| Formula | Method | Remark | ⟨CN_cation⟩ |
|---|---|---|---|
| amorphous Zn74As13Sn13 oxide | ML-r2SCAN+rVV10 | a learned potential made the glass | 4.5 |
| amorphous Sn16Zn14.5Si7.6O61.8 | ML-r2SCAN+rVV10 | a learned potential made the glass | 4.9 |
| amorphous Hf64Zr31Si5 oxynitride with 14% N | ML-r2SCAN+rVV10 | a learned potential made the glass | 6.2 |
| amorphous C55Ba36P9 oxynitride with 39% N | ML-r2SCAN+rVV10 | a learned potential made the glass | 5.1 |
| amorphous Bi13.7Te10.8Ti9.4Al2.2O64 | ML-r2SCAN+rVV10 | a learned potential made the glass | 5.0 |
| amorphous In72W17Ag11 oxide | ML-r2SCAN+rVV10 | a learned potential made the glass | 5.6 |
| amorphous Hf12.2Zr11.5Mg7Ta4.2O65 | ML-r2SCAN+rVV10 | a learned potential made the glass | 6.1 |
| amorphous Si26Zn10B7.4O23.8N32.9 | ML-r2SCAN+rVV10 | a learned potential made the glass | 3.9 |
| amorphous Ba20Ti20O60 | ML-r2SCAN+rVV10 | a learned potential made the glass | 6.2 |
| amorphous Al14.6Nb12Pb10.8O62.6 | ML-r2SCAN+rVV10 | a learned potential made the glass | 5.1 |
| amorphous La14.5B13.6Si7.9Al7.9O28N28 | ML-r2SCAN+rVV10 | a learned potential made the glass | 4.6 |
| amorphous Bi14.7Si13.2Hf7.9O64.2 | ML-r2SCAN+rVV10 | a learned potential made the glass | 5.0 |
| amorphous Si22.4Al10.8B8.3O29.3N29.3 | ML-r2SCAN+rVV10 | a learned potential made the glass | 3.8 |
| amorphous Si84Ba9Ta7 oxide | ML-r2SCAN+rVV10 | a learned potential made the glass | 4.4 |
| amorphous Te20.6Zn19O60.3 | ML-r2SCAN+rVV10 | a learned potential made the glass | 4.2 |
| Si₀.₈₉P₀.₁₁O₀.₈₂N₀.₈₂ glass | ML-r2SCAN+rVV10 | a learned potential made the glass | 4.0 |
| amorphous Si22.1Al10.9Sc7.2O36.5N23.3 | ML-r2SCAN+rVV10 | a learned potential made the glass | 4.4 |
| amorphous Al63Zr27Si10 oxide | ML-r2SCAN+rVV10 | a learned potential made the glass | 5.0 |
| amorphous Ba35.8La11.3O52.8 | ML-r2SCAN+rVV10 | a learned potential made the glass | 5.5 |
| amorphous Si27.6Ca11.3O50.8N10.4 | ML-r2SCAN+rVV10 | a learned potential made the glass | 4.6 |
| amorphous Nb55Y45 oxide | ML-r2SCAN+rVV10 | a learned potential made the glass | 6.3 |
| amorphous Ta23.7Ba4Hf3.1O69.3 | ML-r2SCAN+rVV10 | a learned potential made the glass | 6.1 |
| amorphous Hf28.8Zr2.6Ta1.7O66.9 | ML-r2SCAN+rVV10 | a learned potential made the glass | 6.4 |
| amorphous Si34Ca4.6O38.6N22.7 | ML-r2SCAN+rVV10 | a learned potential made the glass | 4.2 |